Surrogate-model predictions

According to surrogate HSE06, La-site Si complexed with Cu at an interstitial site in hexagonal La2O3 has a binding energy (positive if they attract) (Fermi level at the conduction band's bottom) of 0.08 eV.